Estimates for ideal, clean interfaces

- hexagonal MnAs(10$\bar{1}$0) on top of tetragonal YSi$_2$(001): ML-predicted r2SCAN+rVV10 work of separation W$_{sep}$ 1.56 J/m²
- tetragonal Pd$_4$Se(001) on top of face-centered cubic Th(100): ML-predicted r2SCAN+rVV10 work of separation W$_{sep}$ 4.68 J/m²
- hexagonal Ta$_4$AlC$_3$(0001) on top of hexagonal C(0001): ML-predicted r2SCAN+rVV10 work of separation W$_{sep}$ 1.1 J/m²
- Im-3m Li(111) on P-6m2 GaSe(0001): ML-predicted r2SCAN+rVV10 (remark: this method failed a lab check: work of separation) work of separation W$_{sep}$ 0.63 J/m²
- tetragonal ZrH$_2$(101) on top of rhombohedral CuInO$_2$(11$\bar{2}$0): ML-predicted r2SCAN+rVV10 (remark: this method failed a lab check: work of separation) work of separation W$_{sep}$ 1.79 J/m²
- cubic HfRu(100) on top of hexagonal LaBr$_3$(11$\bar{2}$0): ML-predicted r2SCAN+rVV10 (remark: this method failed a lab check: work of separation) work of separation W$_{sep}$ 0.92 J/m²
- cubic LaP(100) on top of antifluorite Na$_2$Te(110): ML-predicted r2SCAN+rVV10 work of separation W$_{sep}$ 0.47 J/m²
- TiSi$_2$(010) [Fddd] on top of rhombohedral RbNdSe$_2$(10$\bar{1}$4): ML-predicted r2SCAN+rVV10 (remark: this method failed a lab check: work of separation) work of separation W$_{sep}$ 0.8 J/m²